Calculated results with some random noise added

- ferroelectric orthorhombic HfO2, Sr incorporated on the Hf sublattice neighboring Ta incorporated on the Hf sublattice: approximate HSE06 (remark: the host may rearrange around Sr_Hf–Ta_Hf(+1)) ε(+/-) − E_v 0.88 eV